- hexagonal barium metal (Ba) (P6$_3$/mmc, no. 194), isolated Te solute atom: ML-r2SCAN meta-GGA ΔH$_{sol}$ (elemental solute reference) -2.63 eV
- Ir (Fm-3m), dilute Al solute: ML-r2SCAN meta-GGA ΔH$_{sol}$ (elemental solute reference) -1.69 eV
- rhombohedral Mg$_4$ScAgGeSe$_2$S$_6$ (R3, no. 146): ML-r2SCAN meta-GGA average LTC at 300 K excluding isotope scattering, from r2SCAN Boltzmann transport calculations 1.77 W m⁻¹ K⁻¹
- interface of InGaAs (In fraction 0.125) with In$_{0.375}$Al$_{0.625}$As$_{0.5625}$Sb$_{0.4375}$ grown on AlAs(001): ML-HSE06 with spin–orbit coupling (remark: this method failed a lab check) conduction band offset ΔE$_c$ (positive if lower in In$_{0.125}$Ga$_{0.875}$As) 0.33 eV
- hexagonal Mg$_4$Tl$_4$VGe$_2$S$_{11}$ (P6$_3$/m, no. 176): ML-r2SCAN meta-GGA r2SCAN-calculated ε$_{inf}$ 6.19
- P42/nmc HfO2(001) on I4/mcm TlInTe2(211), fit 4: ML-r²SCAN+rVV10 (remark: this method failed a lab check) work of interfacial separation 0.48 J/m2
- trigonal CaFeNiSb$_2$ (P3m1, no. 156): ML-r2SCAN meta-GGA bulk modulus B$_0$ 62 GPa
- monoclinic Ba$_4$Sn$_3$O$_{10}$ (C2/c, no. 15), (110) facet: ML-r²SCAN+rVV10 VBM depth below vacuum 4.78 eV
- HfTe$_2$–1L GeS interface: ML-r²SCAN+rVV10 with HSE06 band edges (remark: this method failed a lab check) electron barrier height 1.72 eV
- Al(111) deposited on Zr-terminated CaZrO$_3$(010): ML-r²SCAN+rVV10 with HSE06 band edges electron barrier height 1.52 eV
- NbNi2Te4Pd (Pmma), Ni and Nb on each other's sites, charge: 0: ML-r2SCAN meta-GGA site-exchange energy for two neighboring atoms 1.92 eV